According to ML-r2SCAN with hybrid band edges, the gallium nitride–Zr₀.₉Dy₀.₁O₁.₉₅ interface (remark: a learned potential made the glass; this method failed a lab check; 4f levels left out) has an electron barrier height of 1.33 eV.
According to ML-r2SCAN+rVV10, a (101̄0)-oriented Mn₂GeTaSe₆ surface (P3m1) has a surface energy σ of 0.43 J/m2.
At the ML-r2SCAN+rVV10 level, Na₂Zn₂O₃ (I2₁3) shows a predicted Eg of 1.67 eV.
At the ML-r2SCAN+rVV10 level, a (101̄)-oriented Bi₂InTe₄Cl surface (C2/m) (from the bulk band edges) shows a valence band maximum below the vacuum level of 5.59 eV.
At the ML-DFT (r2SCAN) level, SrCa2Al6 (P6/mmm) shows a free-carrier plasma frequency of 4.38 eV.
At the ML-DFT (r2SCAN) level, the interface between Ir₃Au and silica (remark: a learned potential made the glass) shows a work of separation W_sep without relaxation of 0.26 J/m2.
According to ML-HSE06 + SOC, the Al₀.₅₆₂₅Ga₀.₄₃₇₅P₀.₂₅Sb₀.₇₅/Hg₀.₁₈₇₅Zn₀.₅₆₂₅Cd₀.₂₅S₀.₄₃₇₅Se₀.₄₃₇₅Te₀.₁₂₅ heterojunction (substrate: GaSb(001)) (remark: this method failed a lab check) has a valence band offset (Al₀.₅₆₂₅Ga₀.₄₃₇₅P₀.₂₅Sb₀.₇₅ relative to Hg₀.₁₈₇₅Zn₀.₅₆₂₅Cd₀.₂₅S₀.₄₃₇₅Se₀.₄₃₇₅Te₀.₁₂₅) of 0.79 eV.
According to ML-r2SCAN+rVV10, Hf7TiGe8Te21S3 (P-1) has a predicted Eg of 0.18 eV.
According to an ML model of the study of a defect (r2SCAN, against HSE06's band edges), Te on O's site in Ba3Tl2O10 (P-1) (remark: further charges may be stable) has an E_f(defect) at EF = (EV + EC)/2 for the most favorable chemical potentials of 3.95 eV.
At the ML model of a learned potential level, amorphous silicon titanium oxynitride (Ti/(Si+Ti) = 0.08, N/(N+O) = 0.12) shows a density (d) of 2.36 g/cm³.
According to ML-HSE06 with spin-orbit coupling where it matters, over all directions, Sc₁₅InW₁₆N₄₈ (R3) has an electron effective mass m* of 1.06 m_e.
At the ML-r2SCAN with HSE06 band edges level, a N atom occupying an O lattice site in RhBO₃ (Cmcm) (remark: further charges may be stable) shows a trap level Et − Ev (1+/0) of 0.36 eV.